Estimates, from a fitted model

For each compound: ML-estimated band gap [eV]; ML-estimated thermal conductivity κ [W m⁻¹ K⁻¹]
Ca0.2Mg0.8Mn2Sb2: 0.81 3.0
Ga1.9Sn0.1O3: 4.92 7.3
Sr2YNbO1.8S4.2: 1.96 1.2
LiSi0.8Sb0.2B6: 2.17 17
germanium(II) oxide: 1.97 6.4
Cs2Cd3(Al4O7)4: 5.37 3.6
CdTe0.96S0.04Sb0.01: 1.44 2.6
Rb0.75K1.25NiO2: 2.46 2.0
PbI0.02Br0.98Cl: 3.91 0.47
Lu2MoO6: 3.13 3.1
Y3O4Cl (Cmcm): 5.89 5.6
COSe0.5S0.5 (R3m): 4.85 3.1
ZnTe3P: 1.35 1.2
Cd1.5Zn0.5N: 0.69 4.0
Cu0.75Ag0.2Rh0.1In0.9Te2 (I-42d): 0.88 1.5
ScNiSeS: 0.52 3.0
FeSF: 1.77 4.5
NaFe0.15Bi0.85F6: 2.89 1.5
CsPrSiO4: 6.26 1.4
KMnO2: 2.12 3.5
RbHg4In5Te12: 1.04 0.51
Rb6SeF4: 4.07 1.1
Mn0.7Mg0.3GeN2: 2.70 8
AgBi6Cl6: 1.11 0.46
CsB2ZnAs2Sb: 1.32 2.8
S0.7Se0.3: 2.29 1.9
Ba3Ti2O5F4: 3.60 1.9
Hg0.89Mg0.11Te (F-43m): 0.23 0.8
CsPbI1.31Br1.69: 2.18 0.25
Cs2SnH4.59Cl1.41 (Fm-3m): 4.25 0.8
Ho0.08Yb0.92Se: 1.27 2.2
CsPbBr1.4Cl1.6: 2.63 0.36